Machine-learning estimates, not calculations

Formula	Theory	Remark	W_sep [J m-2]
P42/mnm MoO2(100) on Fd-3m Ti2C(110)	surrogate r2SCAN+rVV10	-	3.76
Mg(0001)/calcite-type CaCO3(10−14) stack	surrogate r2SCAN+rVV10	this method failed a lab check: a work of adhesion's change between two substrates	0.46
hexagonal Hf5Ge3(10-10) grown on tetragonal Pa(101)	surrogate r2SCAN+rVV10	-	3.71
cubic InP(110) grown on cubic LiI(110)	surrogate r2SCAN+rVV10	-	0.66
Al3Sc(111) on HfGeO4(001) (scheelite structure)	surrogate r2SCAN+rVV10	this method failed a lab check: a work of adhesion's change between two substrates	1.49
tetragonal CuAu(001) grown on tetragonal Sn(100)	surrogate r2SCAN+rVV10	-	2.38
cubic HfIr3(100) grown on cubic LiGa(100)	surrogate r2SCAN+rVV10	-	4.03
orthorhombic ZrTe5(010) grown on trigonal La2O2Se(0001)	surrogate r2SCAN+rVV10	this method failed a lab check: work of separation	0.34
hexagonal LaZn5(0001) grown on cubic CdTe(111)B	surrogate r2SCAN+rVV10	this method failed a lab check: work of separation	1.09
cubic AlSb(110) grown on cubic Li3NbO4(110)	surrogate r2SCAN+rVV10	-	0.67
hexagonal Ti2AlN(0001) grown on tetragonal AgAlSe2(103)	surrogate r2SCAN+rVV10	this method failed a lab check: work of separation	2.77
cubic TbZn(100) grown on rhombohedral Ni3C(11-23)	surrogate r2SCAN+rVV10	-	4.3